# Learned estimates of DFT results for known or invented materials

Compound, Space group, Functional, Electron effective mass [mₑ]
C12H6F4, P2_1/m, ML-r2SCAN+rVV10, 3.2
Ta2Ni3S8, Pbam, ML-r2SCAN+rVV10, 0.72
MgLuGaO4, P2/m, "ML-HSE06 with spin-orbit coupling where it matters, over all directions", 0.37
Cs2Tc2Ir3Pb3F34, C2/c, ML-DFT-r2SCAN, 39
Na2ZnSi2P4, P-4m2, ML-r2SCAN+rVV10, 0.29
Sn7Te14P17N5, P-3m1, ML-DFT-r2SCAN, 0.44
barium yttrium sulfide Ba2Y2S5, Pnma, ML-r2SCAN+rVV10, 0.61
CuCo(SO4)2, C2, ML-r2SCAN+U, 7.8
Nd3WO6(BO3), C2, ML-DFT-r2SCAN, 3.3
CuGeF6, P2_1/c, ML-DFT-r2SCAN, 16.7
Ni5GeO4(AlO3)2, Pmc2_1, ML-r2SCAN+U, 0.44
C10H7IN2O2, P2_1, ML-r2SCAN+rVV10, 6.8
rubidium bismuth magnesium telluride RbBiMgTe3, P2_1/m, ML-r2SCAN+rVV10, 0.33
K2La4O4Te3, I4/mmm, "ML-HSE06 with spin-orbit coupling where it matters, over all directions", 0.84
nickel scandium niobium oxide Ni2ScNbO6, R32, ML-r2SCAN+U, 3.8
K2VBr3Cl3, P21/c, ML-r2SCAN+rVV10, 3.4
Ba3OSeS, P2_1/m, ML-DFT-r2SCAN, 0.56
Cs5O6Cl, Ama2, ML-r2SCAN+rVV10, 3.8
CuCrGe2S6, P21/c, ML-r2SCAN+rVV10, 3.1
strontium yttrium rhodium oxide SrY2RhO6, P2_1/c, ML-DFT-r2SCAN, 18.1
barium iron oxide Ba2Fe7O11, C2/m, ML-r2SCAN+U, 9.9
calcium bismuth arsenide Ca6Bi3As, P2_1/c, ML-r2SCAN+rVV10, 0.164
C2H6ONCl, P2_1/m, ML-DFT-r2SCAN, 3.1
SmYBi2Cl4O4, P31m, ML-r2SCAN+rVV10, 0.58